Machine-learning estimates, not calculations

[ML-predicted r2SCAN+rVV10] cubic TaN (100)/YNiBi (110) (remark: this method failed a lab check: work of separation): ideal work of separation (W_sep) = 1.8 J/m^2
[ML-predicted r2SCAN+rVV10] Sr4As2O (101)/ZnGeO3 (0001): ideal work of separation (W_sep) = 1.73 J/m^2
[ML-predicted r2SCAN+rVV10] P42/mnm TaO2(100) on Pnma LaAsTe(001) (remark: this method failed a lab check: work of separation): ideal work of separation (W_sep) = 1.05 J/m^2
[ML-predicted r2SCAN+rVV10] P6/mmm YSi2(10-10) on P41212 TeO2(100) (remark: this method failed a lab check: work of separation): ideal work of separation (W_sep) = 0.59 J/m^2
[ML-predicted r2SCAN+rVV10] FeCo (110)/TaN (10-10) [P-62m]: ideal work of separation (W_sep) = 4.13 J/m^2
[ML-predicted r2SCAN+rVV10] Cu3Au (100)/SnO (001) (remark: this method failed a lab check: work of separation): ideal work of separation (W_sep) = 1.42 J/m^2
[ML-predicted r2SCAN+rVV10] TaRu (101)/Hf5Te4 (110): ideal work of separation (W_sep) = 2.3 J/m^2
[ML-predicted r2SCAN+rVV10] PaIr3 (100)/GaAs (110) (remark: this method failed a lab check: work of separation): ideal work of separation (W_sep) = 3.43 J/m^2
[ML-predicted r2SCAN+rVV10] MnGa (001)/Si3Ge (110) [diamond structure (100)] (remark: this method failed a lab check: work of separation): ideal work of separation (W_sep) = 3.15 J/m^2
[ML-predicted r2SCAN+rVV10] Dy (0001)/Zr2InN (10-10): ideal work of separation (W_sep) = 1.93 J/m^2
[ML-predicted r2SCAN+rVV10] BaHI (001)/HfS3 (001): ideal work of separation (W_sep) = 0.19 J/m^2
[ML-predicted r2SCAN+rVV10] C2/m Ni3Sn4(100) on P63/mmc Ti3SiC2(0001): ideal work of separation (W_sep) = 3.83 J/m^2
[ML-predicted r2SCAN+rVV10] HfS2 (0001)/t-ZrO2 (101): ideal work of separation (W_sep) = 0.43 J/m^2
[ML-predicted r2SCAN+rVV10] 4H SiC (0001)B/K3Bi (0001): ideal work of separation (W_sep) = 1.76 J/m^2
[ML-predicted r2SCAN+rVV10] TbMg (100)/YScO3 (001) (remark: this method failed a lab check: work of separation): ideal work of separation (W_sep) = 1.86 J/m^2
[ML-predicted r2SCAN+rVV10] BaO2H2 (001)/LiC (101): ideal work of separation (W_sep) = 0.66 J/m^2
[ML-predicted r2SCAN+rVV10] SrCl2 (110)/cubic SrZrO3 (110): ideal work of separation (W_sep) = 0.85 J/m^2
[ML-predicted r2SCAN+rVV10] Fm-3m DyH2(111) on Fm-3m ErSb(100): ideal work of separation (W_sep) = 1.34 J/m^2
[ML-predicted r2SCAN+rVV10] LaBi (100)/MgBr2 (0001) (remark: this method failed a lab check: work of separation): ideal work of separation (W_sep) = 0.22 J/m^2
[ML-predicted r2SCAN+rVV10] PtIn2 (111)/TaN (10-10) [P-62m]: ideal work of separation (W_sep) = 2.4 J/m^2
[ML-predicted r2SCAN+rVV10] film of Au (001) on ZrC (001) (rock salt structure) (remark: this method has passed no lab check, and failed one on pairs that react): separation work = 2.11 J/m^2
[ML-predicted r2SCAN+rVV10] I4/mcm Ta5Ge3(110) on Fd-3m YRh2(110): ideal work of separation (W_sep) = 4.77 J/m^2
[ML-predicted r2SCAN+rVV10] RuB2 (100)/ZnSb (001) (remark: this method failed a lab check: work of separation): ideal work of separation (W_sep) = 1.64 J/m^2
[ML-predicted r2SCAN+rVV10] ScNbO4 (110)/Ar (100): ideal work of separation (W_sep) = 0.16 J/m^2
[ML-predicted r2SCAN+rVV10] Pd (111)/K2SnCl6 (100) (remark: this method failed a lab check: work of separation): ideal work of separation (W_sep) = 0.4 J/m^2
[ML-predicted r2SCAN+rVV10] W2B (211)/Pt (111): ideal work of separation (W_sep) = 5.38 J/m^2
[ML-predicted r2SCAN+rVV10] film of Mg (0001) on Y2SiO5 (001) (X2 oxyorthosilicate structure) (remark: this method failed a lab check: a work of adhesion's change between two substrates): separation work = 0.8 J/m^2
[ML-predicted r2SCAN+rVV10] NbTe2 (20-1)/cubic ZrO2 (110) (remark: this method failed a lab check: work of separation): ideal work of separation (W_sep) = 0.45 J/m^2
[ML-predicted r2SCAN+rVV10] Mn5Ge3 (10-10)/YbHg (110): ideal work of separation (W_sep) = 2.13 J/m^2
[ML-predicted r2SCAN+rVV10] film of Ce (111) on LaInO3 (010) (orthorhombic perovskite structure) (remark: this method failed a lab check: a work of adhesion's change between two substrates): separation work = 3.84 J/m^2
[ML-predicted r2SCAN+rVV10] LaZn (111)/YAlO3 (110) (remark: this method failed a lab check: work of separation): ideal work of separation (W_sep) = 1.62 J/m^2
[ML-predicted r2SCAN+rVV10] Ba2Nb5O9 (001)/ZrOS (110) (remark: this method failed a lab check: work of separation): ideal work of separation (W_sep) = 1.17 J/m^2